ML estimates for real and hypothetical materials (not first-principles results).

Q: What does ML-r²SCAN give for Zr2Pd2InSb (No. 122)?
A: The orientation-averaged linear expansion coefficient α(300 K) is 8.1 ppm/°C.

Task: estimate the ML-r²SCAN result for the (10-10) surface of InGa2N3 (P61).
Answer: surface energy γ 1.68 J/m²